Values estimated by a neural network for known or invented materials

ML-r²SCAN+U run on Ba2Co2Ti4O13 [C2/m, no. 12] (remark: without LO-TO splitting) finished: highest zone-center phonon = 825 cm⁻¹
ML-r²SCAN run on SrLu2O4 [P222_1, no. 17] (remark: without LO-TO splitting) finished: highest zone-center phonon = 628 cm⁻¹
ML-r²SCAN+rVV10 run on ordered SrTe0.75Se0.25 [P2/c, no. 13] (remark: without LO-TO splitting) finished: highest zone-center phonon = 156 cm⁻¹
ML-r²SCAN+rVV10 run on LiYTe2 [R-3m, no. 166] (remark: without LO-TO splitting) finished: highest zone-center phonon = 228 cm⁻¹
ML-PBE0 run on Sr4Be2Al6O3(BO3)8 [R32] (remark: without LO-TO splitting) finished: highest zone-center phonon = 1422 cm⁻¹
ML-r²SCAN run on VMn [Pm-3m, no. 221] (remark: without LO-TO splitting) finished: highest zone-center phonon = 251 cm⁻¹
ML-PBE0 run on YScO3 [P63cm] (remark: without LO-TO splitting) finished: highest zone-center phonon = 697 cm⁻¹
ML-r²SCAN run on TiTaP2 [P63/mmc] (remark: without LO-TO splitting) finished: highest zone-center phonon = 421 cm⁻¹